Al2SiTe (I-42d, no. 122), P on the Si site (P(Si)), growth conditions giving the lowest defect formation energy; ML-r²SCAN+rVV10 with HSE06 band edges (remark: further charges may be stable); defect formation energy E^f for a mid-gap Fermi level: 0.56 eV
Cd7ZnTe8 (F-43m, no. 216), Sm on the Cd site (Sm(Cd)); an ML model of the study of a defect (r²SCAN+rVV10, against HSE06's band edges) (remark: further charges may be stable); defect formation energy E_f (EF at midgap, most favorable chemical potentials): 1.14 eV